Surrogate-model predictions

[ML-estimated r2SCAN] C, Re on C moving with a neighbouring V_C [-1], diamond-cubic: long-range migration barrier = 7.88 eV
[ML-estimated HSE06] ZnSe (F-43m), As_Se + V_Se complex, q = +1, zinc-blende: activation energy for migration = 1.75 eV
[ML-estimated r2SCAN] SiC, Lu_Si bound to a nearest-neighbour Si vacancy in the -1 charge state, 4H: migration barrier = 4.34 eV
[estimated r2SCAN] In2O3 (Ia-3), +1 state of As_O with a neighbouring V_O, bixbyite: kinetic barrier to long-range diffusion = 2.36 eV